orthorhombic Ca2SiS4 [Pnma] / ML-r2SCAN+rVV10 / mean electron effective mass: 1.06 electron masses
LaVO4(011) with a MoSi2(001) overlayer / ML-r2SCAN+rVV10 with HSE06 band edges (remark: this method failed a lab check) / electron barrier: 0.80 eV
tetragonal ZnNiHf2 [P4mm] / ML-DFT-r2SCAN / shear modulus: 56 GPa
amorphous SiO2/HfO2 with a dipole layer of B oxide / ML-DFT-r2SCAN (remark: a learned potential made the glass; this method failed a lab check; the HfO2 is largely crystalline) / threshold shift: -0.140 V
hexagonal Mn2Ag6Na2Se2O17 [P6_3/mmc] / ML-DFT-r2SCAN / hole mass: 4.5 m_e
glassy Si0.52Y0.41Ti0.07O1.795 / ML-DFT-r2SCAN (remark: a learned potential made the glass) / formation energy: -3.30 eV/atom
monoclinic Al3InN4 [Cm], In vacancy hopping, ion charge: 3, path: the easiest / ML-HSE06 on a learned potential's paths / migration barrier: 1.24 eV
monoclinic Ir7Cu3 [C2/m] / ML-r2SCAN+rVV10 / shear modulus: 144 GPa
monoclinic CdMg2O3 [Cc], (1 0 1) slab / ML-DFT-r2SCAN / surface energy: 1.33 J/m²
monoclinic NbFeSr2O6 [C2/c], (1 0 0) slab / ML-DFT-r2SCAN / adsorption energy of O by r2SCAN: 1.76 eV
KNa2PO4 [P21/c] / ML-r2SCAN+U / electronic permittivity: 2.29
trigonal Tl2KRbTe2 [P-3m1], (10-10) slab / ML-DFT-r2SCAN / ionization potential: 3.53 eV
triclinic KSr4GdYAlB6O18 [P1] / ML-DFT-r2SCAN / predicted band gap: 4.49 eV
amorphous Zr86B14 / ML-DFT-r2SCAN (remark: a learned potential made the glass) / density: 6.36 g/cm³
Be3Al on amorphous Al2O3 / ML-DFT-r2SCAN (remark: a learned potential made the glass; this method failed a lab check) / effective work function: 3.62 eV
amorphous S88Yb12 oxide / ML-DFT-r2SCAN (remark: a learned potential made the glass) / predicted gap with tail states: 3.23 eV